Machine-learning estimates, not calculations

HfO2, -6 state of Cd_Hf–V_Hf pair, monoclinic; ML-r2SCAN; rate-limiting migration barrier: 2.34 eV
SiC (P63mc), migration of interstitial Mo, 4H, charge +3; ML-estimated r2SCAN; diffusion barrier: 2.9 eV